Machine-learning estimates, not calculations

Crystal; Functional; W_sep [J m⁻²]
ZnSe (100) deposited on MgS (100); estimated r2SCAN+rVV10; 0.4